Every entry in this file is a machine-learned estimate of what the listed functional would return, not a calculated or measured result. Some random noise has been added.

The table lists the ML-predicted r²SCAN segregation energy for interstitial molybdenum at an interface site in the alpha-FeSi₂/Si (100) stack (remark: an idealized interface) as -2.2 eV.
The value we adopt for the ML-predicted r²SCAN dopant segregation energy (best interface site relative to the semiconductor interior, negative if the interface is preferred) of tellurium on the Si sublattice at the junction of Au₂Ga and Si (110) (remark: an idealized interface) is -2.0 eV.
With ML-predicted r²SCAN, the dopant segregation energy (positive if the dopant prefers the semiconductor interior to every interface site) for sulfur on a host lattice site at the junction of ZrMo₂ (relaxed from COD 1522745) and Si (100) (remark: an idealized interface) is -3.1 eV.
For the interfacial dopant segregation energy for the Y₃Si₅/SiGe (100) interface with the sulfur interstitial (remark: an idealized interface), the ML-predicted r²SCAN value is about -3.62 eV.
The segregation energy (dopant energy at the best interface site minus that inside the semiconductor) that ML-predicted r²SCAN assigns to zinc on a host lattice site at the interface that Si (111) forms with TiAl₂ (remark: an idealized interface) is -2.3 eV.
The value we adopt for the ML-predicted r²SCAN segregation energy (energy change on moving the dopant from inside the semiconductor to its most stable interface site) of an extra oxygen atom between lattice sites placed at the Zr₃Ga₂-on-Si (100) interface (remark: an idealized interface) is about -2.17 eV.
For one cobalt atom in an interstitial position located at the SiGe (100)/Y₃Si₅ boundary (remark: an idealized interface), we find the ML-predicted r²SCAN best-site segregation energy to be -1.7 eV.
The dopant segregation energy (best interface site relative to the semiconductor interior, negative if the interface is preferred) that ML-predicted r²SCAN assigns to gallium on a host lattice site at the junction of CuTe (relaxed from COD 1526237) and Si (100) (remark: an idealized interface) is -1.2 eV.
Based on ML-predicted r²SCAN, the dopant segregation energy (positive if the dopant prefers the semiconductor interior to every interface site) for an interface between IrGe and Si (111) containing sulfur at a site normally held by Si (remark: an idealized interface) is estimated at -1.3 eV.
Density functional theory with ML-predicted r²SCAN puts the bulk-to-interface transfer energy (dopant energy at the best interface site minus that in the semiconductor) for a single germanium atom replacing Si at the interface of Si (100) with an overlayer of amorphous Ta₀.₆Si₀.₄O₂.₃ (remark: an idealized interface; a learned potential made the glass) at about 0.31 eV.
